Surrogate-model predictions for materials that may not exist (not calculations):

[ML-r2SCAN] tetragonal Ir2AuSn3 (No. 123): volume = 20.0 Å³/atom
[ML-r2SCAN] orthorhombic Fe5Tm2B4 (No. 69): daylight through a 10 nm film = 27.1 %
[ML-r²SCAN + SOC] orthorhombic Bi3InBa2O8 (No. 74): valence spin splitting = 0.00 meV
[ML-r2SCAN] monoclinic Zr3Mg4ThSe4O24 (No. 9): highest longitudinal phonon frequency at gamma = 884 cm-1
[ML-r2SCAN] tetragonal Pt5Ni3Co5Cr2 (No. 81): magnetisation = 0.510 T
[ML-r2SCAN] trigonal Y3NS2 (No. 164): reflectance (650 nm) = 79.8 %
[ML-r2SCAN] triclinic C6H6LaNO8S (No. 2): elastic constant (C13) = 31 GPa
[ML-r2SCAN] tetragonal CuAl3Y4 (No. 123): transverse sound speed = 2.83 km/s